At the ML-r2SCAN with HSE06's shift level, amorphous Al81Cu19 oxide (remark: a learned potential made the glass; this method failed a lab check) shows an estimated Tauc optical gap of 4.23 eV.

According to ML-DFT-HSE06, melt-quenched amorphous Ge<sub>0.05</sub>Si<sub>0.25</sub>S<sub>0.7</sub> (remark: a learned potential made the glass) has an estimated E<sub>g</sub> excluding tail states of 3.58 eV.

At the ML-r2SCAN+U level, BeNiPd<sub>2</sub>O<sub>6</sub> [Cmmm, no. 65] (T/K = 300) shows a κ<sub>lat</sub> without phonon-isotope scattering of 40 W/(m·K).

At the ML-DFT-r2SCAN level, Sr3YbRhO6 [R-3c] (at 300 K) shows a κ<sub>lat</sub> without phonon-isotope scattering of 5.4 W/(m·K).

At the ML-r2SCAN+rVV10 level, amorphous Ge9Zr91 (remark: a learned potential made the glass) shows a formation energy E<sub>f</sub> of -0.07 eV/atom.

According to ML-DFT-r2SCAN, the (001) surface plane of Pd<sub>5</sub>CuTe<sub>2</sub> [I4/mmm, no. 139] has a surface energy σ of 0.11 J/m2.

According to ML-r2SCAN+rVV10, Zn<sub>12</sub>GaLa<sub>3</sub>Sb<sub>8</sub>Te<sub>10</sub> [P2<sub>1</sub>, no. 4] has a heat of formation of -0.61 eV/atom.

At the ML-HSE06 + spin-orbit coupling level, the Si<sub>1−x</sub>Ge<sub>x</sub> (x = 0.90625)–In<sub>x</sub>Ga<sub>1−x</sub>P (x = 0.5625) heterointerface on Ge(110) (remark: this method failed a lab check) shows a valence-band edge of Si<sub>0.09375</sub>Ge<sub>0.90625</sub> above that of In<sub>0.5625</sub>Ga<sub>0.4375</sub>P of 0.91 eV.